Machine-learning estimates, not calculations

Calculations on thallium bismuth sulfide (0001) (R-3m) with a TiAlN2(001) (P4/mmm) [rock salt (100)] overlayer with surrogate r2SCAN+rVV10 (remark: this method failed a lab check: work of separation) yield a work of separation per unit area of 0.6 J/m2.
With surrogate r2SCAN+rVV10, we obtain for Ti3InN(111) (Pm-3m) with a Ta2AlC(0001) (P63/mmc) overlayer a work of separation per unit area of 5.3 J/m2.
With surrogate r2SCAN+rVV10, we obtain for niobium iron antimonide (110) (F-43m) with a LaGa2(10-11) (P6/mmm) overlayer (remark: this method failed a lab check: work of separation) a work of separation per unit area of 2.6 J/m2.
Calculations on ZrRu(100) (Pm-3m) with a titanium aluminide (001) (P4/mmm) overlayer with surrogate r2SCAN+rVV10 yield a work of separation per unit area of 5.3 J/m2.